Formula  Space group  System  Functional  Remark  Result
FrTlSb2F8  Pmmn  -  ML-r²SCAN  without LO-TO splitting  highest optical phonon frequency at Γ 551 cm⁻¹
tetragonal FePt(001)/cubic TiPtSn(110) interface  -  -  ML-r²SCAN+rVV10 with HSE06 band edges  this method failed a lab check  φBn 0.72 eV
monolayer WSe2/Sc(0001) interface  -  -  ML-r²SCAN+rVV10  -  unrelaxed work of separation W_sep 1.82 J/m^2
chromium niobium tungsten oxide CrNbWO6  P42nm  -  ML-HSE06  -  estimated bandgap 1.10 eV
BiHP4O12  P-1  temperature: 300  ML-r²SCAN  -  Tr(κL)/3 of the isotopically pure material at 300 K (BTE, r2SCAN functional) 1.23 W m⁻¹ K⁻¹
tantalum chromium titanium oxide TaCrTiO6  P42nm  -  ML-r²SCAN+U and HSE06  -  ε∞ 5.39
ZnO(0001) contacted by PdIn  -  -  ML-r²SCAN with HSE06 band edges  this method failed a lab check  φBn -0.09 eV
InGa3(AlO3)4  R32  -  ML-r²SCAN+rVV10  -  CBM effective mass 0.36 m_e
Cs4MgBi2 intermetallic  P21/c  -  ML-r²SCAN  -  bulk modulus K 9.5 GPa
amorphous 38B2O3·59.2SiO2·2.8K2O  -  -  ML-r²SCAN+rVV10  a learned potential made the glass  mass density ρm 2.05 g/cc
beryllium phosphide BeP2  C2/c  C dopant on a P site  an ML model of the study of a defect (r²SCAN, against HSE06's band edges)  further charges may be stable  E_form (mid-gap Fermi level, growth conditions favoring the defect) 1.70 eV
ZnFe7Si4O16  P21/c  -  ML-r²SCAN, quasi-harmonic to first order  -  mean linear thermal expansion coefficient at 300 K from r2SCAN 7.7 ppm/K
cubic SiGe(110) on an orthorhombic CuSe2(101) substrate  -  -  ML-r²SCAN+rVV10  this method failed a lab check  ideal work of separation 1.56 J/m^2
C7H7CuINO  P212121  -  ML-r²SCAN  -  formation energy -0.14 eV/atom
Zr6Ir7Ga16 intermetallic  Fm-3m  (331) face  ML-r²SCAN  -  E_surf 1.56 J/m^2
scandium osmium telluride Sc6OsTe2  P-62m  -  ML-r²SCAN+rVV10, from the Fermi surface  -  ⟨ħω_p⟩ 1.84 eV
AgAuLa·H2La  P1  -  ML-r²SCAN+rVV10  -  formation energy -0.60 eV/atom
strontium yttrium zinc phosphide Sr3Y2Zn3P6  P-1  -  ML-r²SCAN  -  average linear thermal expansivity at T = 300 K 12.8 ppm/K
amorphous B53Si25Al22 oxide  -  -  ML-r²SCAN+rVV10  a learned potential made the glass  per-atom formation energy -2.76 eV/atom
KOCN  R3m  -  ML-r²SCAN  -  formation energy -1.06 eV/atom
cubic KF(100) on a ZnCdTe2(100) [P-4m2] [zincblende (110)] substrate  -  -  ML-r²SCAN+rVV10  this method failed a lab check  ideal work of separation 0.18 J/m^2
Co49Fe22Ta3B26 amorphous alloy  -  -  ML-r²SCAN  a learned potential made the glass  per-atom formation energy -0.02 eV/atom
two-layer Ta2PtS6 slab  -  -  ML-r²SCAN+rVV10  this method failed a lab check  W_sep 0.342 J/m^2
C11H10O3  P21  (11-1) surface  ML-r²SCAN+rVV10  -  VBM depth below vacuum 5.63 eV
Sr4SbAsO  I4mm  Cr dopant on a Sr site  ML-r²SCAN+rVV10 with HSE06 band edges  further charges may be stable  acceptor ionization energy (0/-1) 1.19 eV
lead titanium oxide PbTi4O8  F-43m  -  ML-PBEsol  -  shear modulus 37.8 GPa
Ni(Ca) alloy at 450 K  -  -  ML-r²SCAN  -  free energy of solute segregation to grain boundaries -1.64 eV
TiCrRuAl intermetallic  F-43m  -  ML-r²SCAN  -  effective mass of holes 0.36 m_e
titanium zinc cadmium telluride Ti2ZnCdTe5  P-1  -  ML-r²SCAN+rVV10  -  estimated bandgap 0.05 eV
strontium calcium cadmium phosphide SrCaCdP2  Cmc21  -  ML-r²SCAN and r²SCAN+rVV10  -  static dielectric constant 16.2
La2AsHBr2  Ibam  As monovacancy  an ML model of the study of a defect (r²SCAN, against HSE06's band edges)  further charges may be stable  E_form (mid-gap Fermi level, growth conditions favoring the defect) 0.14 eV
AuV on amorphous HfO2  -  -  ML-r²SCAN  a learned potential made the glass; this method failed a lab check  effective work function 4.13 eV